Approximate values: calculated results with some random noise added.

The approximate r2SCAN with HSE06 band edges value of the p-type SBH for the α-Ga$_{2}$O$_{3}$(11$\bar{2}$0)/VIr interface (remark: this method failed its lab check) is about 4.04 eV.
Evaluating the p-type SBH for the Si(110)/LuSi interface, with segregated As (remark: this method failed its lab check) with approximate r2SCAN with HSE06 band edges gives 0.31 eV.
For the GaSb(001)/CoSi$_{2}$ interface (remark: this method failed a lab check: a barrier's change between two contacts on one III–V crystal; this method failed a lab check: a barrier's change between two nitrides or other such compounds on Si or Ge), the p-type SBH at the approximate r2SCAN with HSE06 band edges level of theory is 0.0 eV.
For the p-type SBH of the Si(001)/VIr interface (remark: this method failed its lab check), approximate r2SCAN with HSE06 band edges yields about 0.7 eV.
In the case of Zr$_{3}$GeO$_{8}$(101) with a NbTe$_{4}$(100) overlayer (remark: this method failed a lab check: a barrier's change between two metals on one substrate), the p-type SBH from approximate r2SCAN+rVV10 with HSE06 band edges is about 2.00 eV.
The value we adopt for the approximate r2SCAN+rVV10 with HSE06 band edges p-type SBH of trigonal SiO$_{2}$(10$\bar{1}$0) with a LaPt$_{2}$(111) overlayer (remark: this method failed a lab check: a barrier's change between two metals on one substrate) is 5.00 eV.
The value we adopt for the approximate r2SCAN with HSE06 band edges p-type SBH of the H-terminated diamond(111)/Nb$_{3}$Ge interface (remark: this method failed its lab check) is about 0.3 eV.
What does approximate r2SCAN with HSE06 band edges give for the p-type SBH of the AlGaAs$_{2}$(001)/MoIr$_{3}$ interface (remark: this method failed its lab check)? 0.28 eV.
In approximate r2SCAN with HSE06 band edges, the p-type SBH associated with the 3C-SiC(001)/RhGa interface (remark: this method failed its lab check) is about 1.30 eV.
This section concerns the ZnO(000$\bar{1}$)/HfGa$_{3}$ interface (remark: this method failed its lab check), whose p-type SBH in approximate r2SCAN with HSE06 band edges is 2.42 eV.
If you need the p-type SBH for the CdZnTe$_{2}$(001)/Dy interface (remark: this method failed a lab check: a barrier's change between two contacts on one III–V crystal; this method failed a lab check: a barrier's change between two nitrides or other such compounds on Si or Ge; 4f levels left out), approximate r2SCAN with HSE06 band edges gives about 1.22 eV.
For reference, the approximate r2SCAN+rVV10 with HSE06 band edges p-type SBH for TiCoSb(110) with a Cu(110) overlayer (remark: this method failed a lab check: a barrier's change between two metals on one substrate) is about 0.75 eV.
